Estimates, from a fitted model

For each compound: ML-estimated highest phonon frequency [meV]; ML-estimated polycrystalline shear modulus [GPa]; ML-estimated hardness [GPa]; ML-estimated θ_D [K]; ML-estimated atomic volume [Å³ per atom]
ytterbium manganese thallium chloride Yb2MnTl6Cl14 35.5 9 0.76 140 29.4
cadmium nitride (Cd3N2) 58.3 42 3.73 280 15.48
barium vanadium oxide BaV2O5 120 36 5.5 360 14.15
Cs2Te0.7Se0.3Cl6 38.0 7.0 0.77 140 31.1
Cs2DyBr5 22.5 6.6 0.439 120 39.0
ZrSi1.8Ge0.2 51.4 100 10.1 550 16.76
orthorhombic holmium cobalt selenide Ho6CoSe2 (Amm2, No. 38) 23.0 33 3.48 210 24.3
cesium arsenide Cs2As3 34.2 7.5 1.47 140 39.1
zinc iridium sulfide ZnIr2S4 49.9 52 6.3 310 17.60
K3BiCl6 31.5 7.7 0.50 170 30.5
monoclinic Yb-Mo compound Yb2Mo (C2/m, No. 12) 23.1 20 1.34 160 26.6
trigonal strontium tantalum magnesium oxide Sr3Ta2MgO9 (P-3m1, No. 164) 105 90 11.7 450 12.83
SmAsO3 89.8 47 5.5 360 13.73
lithium manganese sulfide Li14Mn2S9 53.0 29 2.00 460 16.44
strontium carbide Sr2C2 151 16 2.94 240 25.3
yttrium zirconium oxide Y0.02Zr0.98O1.971 91.0 90 11.0 580 11.45